Estimates, from a fitted model

Columns: ML-estimated enthalpy of formation from the elements [eV atom⁻¹]; ML-estimated melting point T_m [K]
BrO is -0.07, 270
TlAlBr$_4$ is -1.26, 500
Bi$_2$Cl$_7$Rb is -1.30, 650
DyH$_3$N$_2$ is -0.76, 940
HfCa$_3$C$_3$O$_{11}$ is -2.71, 1500
P$_2$S$_3$ is -0.25, 580
Cs$_2$Se is -1.32, 920
AgCAs is 0.67, 790